Estimates for ideal, clean interfaces

orthorhombic Ta5B6(010)/hexagonal Tc(0001) stack
functional: surrogate r2SCAN+rVV10
work per unit area to separate the interface into two free surfaces: 5.9 J/m2